# Approximate values from a learned model for possibly hypothetical materials (not first-principles results)

With ML-r²SCAN+rVV10, we obtain for Rb2Zn3Se4 [Ibam] a valence-band density-of-states effective mass of 2.62 m_e.
With ML-r²SCAN+rVV10, we obtain for Mo2H8W2Br2O3 [P21] a valence-band density-of-states effective mass of 10.1 m_e.
Calculations on Cs2CuVS4 [I-42m] with ML-r²SCAN+rVV10 yield a valence-band density-of-states effective mass of 4.8 m_e.
With ML-DFT-r2SCAN, we obtain for RbGaGeO4 [P63] a valence-band density-of-states effective mass of 12.3 m_e.
With ML-DFT-r2SCAN, we obtain for Na2Hf2IrO6 [C2/m] a valence-band density-of-states effective mass of 7.7 m_e.
With ML-DFT-r2SCAN, we obtain for Li2TlGaO4 [Pbam] a valence-band density-of-states effective mass of 4.3 m_e.
Calculations on NiZnZr3O8 [P-1] with ML-DFT-r2SCAN yield a valence-band density-of-states effective mass of 5.6 m_e.
Calculations on Co3Se4O10Cl2 [C2/m] with ML-r²SCAN+U yield a valence-band density-of-states effective mass of 5.9 m_e.